Output of a DFT surrogate for real and hypothetical materials

[ML-r2SCAN] rhombohedral La2YFe9 (R-3m): plasma frequency = 2.76 eV